Q: What is the ML-estimated total thermal conductivity of Ag1 As1 Rb2?
A: 2.03 W/(m K).
Q: What is the ML-estimated total thermal conductivity of Cu0.4216Au0.2584Ag0.3InTe2 [I-42d]?
A: 0.94 W/(m K).